Estimates for ideal, clean interfaces

Formula & Functional & Remark & Work of separation [J/m^2] \\
\hline
Ta2B(001)/SrNbO3(010) stack & ML-predicted r2SCAN+rVV10 & - & 4 \\
CdCl2(0001)/BaS3(101) stack & ML-predicted r2SCAN+rVV10 & - & 0.3 \\
P6/mmm LaCu2(10-11) on Pm-3m BaSnO3(100) & ML-predicted r2SCAN+rVV10 & this method failed a lab check: work of separation & 2.9 \\
V2AlC(0001)/FeNi(101) stack & ML-predicted r2SCAN+rVV10 & - & 5.1 \\
PrPt2(100)/NaScO2(0001) stack & ML-predicted r2SCAN+rVV10 & this method failed a lab check: work of separation & 1.4 \\
PbBrF(001)/ZnGa2O4(100) stack & ML-predicted r2SCAN+rVV10 & - & 0.9 \\
PdHg(101)/Nb(100) stack & ML-predicted r2SCAN+rVV10 & - & 3.2 \\
FeNi(001)/TaGe2(0001) stack & ML-predicted r2SCAN+rVV10 & - & 3.9 \\
Fm-3m ThSe(100) on P4/mmm Sr2Nb5O9(001) & ML-predicted r2SCAN+rVV10 & - & 2 \\
Yb(100)/WC(10-10) stack & ML-predicted r2SCAN+rVV10 & - & 2.9 \\
Nb3Au(100)/KPrO2(10-14) stack & ML-predicted r2SCAN+rVV10 & this method failed a lab check: work of separation & 1.4 \\
F-43m YNiBi(110) on R-3m NaInS2(10-14) & ML-predicted r2SCAN+rVV10 & - & 1 \\
TiN(001) bonded to V-terminated A15-type V3Si(111) & ML-predicted r2SCAN+rVV10 & this method has passed no lab check, and failed one on pairs that react & 3 \\
Cr3C2(001)/CaGeN2(001) stack & ML-predicted r2SCAN+rVV10 & this method failed a lab check: work of separation & 3.8 \\
P6322 BaAl2O4(0001) on Fm-3m SrO(100) & ML-predicted r2SCAN+rVV10 & - & 1.5 \\
CdGeAs2(110)/CdSiAs2(110) stack & ML-predicted r2SCAN+rVV10 & - & 1.4 \\
Co2FeAl(111)/PtSb(10-11) stack & ML-predicted r2SCAN+rVV10 & - & 3.3 \\
Pd(110)/hexagonal CdS(10-10) stack & ML-predicted r2SCAN+rVV10 & this method failed a lab check: work of separation & 1.8 \\
P3221 SiO2(10-11) on R-3m KLaO2(10-14) & ML-predicted r2SCAN+rVV10 & - & 2 \\
Pd3S(001)/InF3(10-14) stack & ML-predicted r2SCAN+rVV10 & this method failed a lab check: work of separation & 1.1 \\
VNi3(112)/Sr(0001) stack & ML-predicted r2SCAN+rVV10 & - & 2.4 \\
FeP2(101)/cubic LaAlO3(110) stack & ML-predicted r2SCAN+rVV10 & - & 1.4 \\
orthorhombic SrZrO3(001)/KTaO3(110) stack & ML-predicted r2SCAN+rVV10 & - & 2.5 \\
RuAl(110) bonded to Ru-terminated caesium chloride-type RuSi(111) & ML-predicted r2SCAN+rVV10 & this method has passed no lab check, and failed one on pairs that react & 3.8 \\
VNi3(112)/GaSe(0001) [P63/mmc] stack & ML-predicted r2SCAN+rVV10 & this method failed a lab check: work of separation & 1 \\
ZrB2(0001)/TiSi2(001) [Fddd] stack & ML-predicted r2SCAN+rVV10 & - & 4.3 \\
YZn(110)/RbGeI3(110) stack & ML-predicted r2SCAN+rVV10 & this method failed a lab check: work of separation & 1.7 \\
PtGe(011)/Cu6Sn5(001) stack & ML-predicted r2SCAN+rVV10 & - & 2 \\
V3S(110)/MoB(001) stack & ML-predicted r2SCAN+rVV10 & - & 4.2 \\
VB(010)/Pd3Sn(100) stack & ML-predicted r2SCAN+rVV10 & - & 4.3 \\
ScGe2(010)/Cs(100) stack & ML-predicted r2SCAN+rVV10 & - & 1.1 \\
LaRu2(100)/MnAl(001) stack & ML-predicted r2SCAN+rVV10 & - & 3.8 \\